Estimated by a model fitted to DFT

| compound | theory | remark | work of separation [J/m²] |
|---|---|---|---|
| AlB2 (0001) (P6/mmm)/CuAu (001) (P4/mmm) interface | ML-estimated r²SCAN+rVV10 | - | 3.25 |
| ZrRh3 (110) (Pm-3m)/HfGe2 (010) (Cmcm) interface | ML-estimated r²SCAN+rVV10 | - | 4.7 |
| Im-3m Li(111) on Fm-3m Al(111) | ML-estimated r²SCAN+rVV10 | - | 1.44 |
| film of CuAu (101) on rock salt-type KCl (001) | ML-estimated r²SCAN+rVV10 | this method failed a lab check: a work of adhesion's change between two substrates | 0.39 |